A machine-learned model estimated all of the following values to approximate the stated functional; they are not calculations or measurements. Some random noise has been added.

Checked the ML-r2SCAN meta-GGA segregation energy (dopant energy at the best interface site minus that inside the semiconductor) for an interstitial Ta atom at the boundary between Si(110) and a film of FeB₄ (remark: an idealized interface) and got about -1.96 eV.
System: the P_Si substitutional defect at the buried interface of CaSi (CrB type)-covered Si(110) (remark: an idealized interface); functional: ML-r2SCAN meta-GGA; segregation energy (minimum dopant energy over interface sites minus its energy within the semiconductor): about -1.0 eV.
Checked the ML-r2SCAN meta-GGA segregation energy (final minus initial energy as the dopant leaves the semiconductor interior for the best interface site) for a single Sb atom replacing Ge at an interface site in the ZrSi₂/Ge(110) stack (remark: an idealized interface) and got -1.28 eV.
For a system consisting of Bi at a site normally held by Ge at the junction of Y₃Si₅ and Ge(111) (remark: an idealized interface), the ML-r2SCAN meta-GGA interface segregation energy (referenced to the dopant inside the semiconductor, negative if the best interface site attracts it) is about -1.2 eV.
When an extra C atom between lattice sites sitting between the NiSi₂ film and the SiGe(001) surface (remark: an idealized interface) is treated with ML-r2SCAN meta-GGA, the segregation energy (negative when the best interface site is more stable than a site inside the semiconductor) is -1.5 eV.
For reference, the ML-r2SCAN meta-GGA segregation energy (dopant energy at the best interface site minus that inside the semiconductor) for Ni₂P on Ge(001) with substitutional B at the interface (remark: an idealized interface) is -0.2 eV.
For a system consisting of the Zr interstitial located at the Si(001)/Cr₃Si (A15) boundary (remark: an idealized interface), the ML-r2SCAN meta-GGA segregation energy (dopant energy at the best interface site minus that inside the semiconductor) is -2.7 eV.
